# Surrogate-model predictions for known or invented materials (not simulated directly)

ML-r²SCAN run on silver containing dissolved iron at 600 kelvin finished: Gibbs energy of GB segregation = -0.1 eV
ML-r²SCAN run on Hf₂ZrAg₃ (Cmmm, no. 65) finished: free-carrier plasma frequency = 3.8 eV
ML-HSE06 on a learned potential's paths run on BeCdSe2 (Pmc21), Se migration by the interstitial mechanism, path: the easiest finished: migration barrier = 0.4 eV
ML-r2SCAN+rVV10 run on CaIrF₆ (C2/m, no. 12) finished: effective mass (holes) = 16 mₑ
ML-r²SCAN run on Sn₂MgPd₄Si₃ (P6₃/mmc, no. 194) finished: free-carrier plasma frequency = 5.6 eV
ML-r2SCAN+rVV10 run on Cs₄SrCdTe₄(010) surface (I222, no. 23) finished: ionization energy = 3.7 eV
ML-r²SCAN run on Sr₂CuAs₂ (P2₁/c, no. 14) finished: electronic contribution to the dielectric constant = 11
ML-r²SCAN run on Y23Mg6Al3Zn14 (R3m), (10-17) surface finished: WF = 3.3 eV
ML-r2SCAN with HSE06 band edges run on La₃In/Si(111) contact (remark: this method failed a lab check) finished: E_c − E_F at the interface = 0.3 eV
ML-r²SCAN run on Y₁₂Ni₅Ru₆Pt (I4/mmm, no. 139) finished: predicted VBM–CBM gap = 0.0 eV
ML-r²SCAN run on V4GeRu3 (Pmmm) finished: predicted VBM–CBM gap = 0.0 eV
ML-r²SCAN run on Ta₁₄ZrSn (Cmmm, no. 65) finished: modulus of rigidity = 56 GPa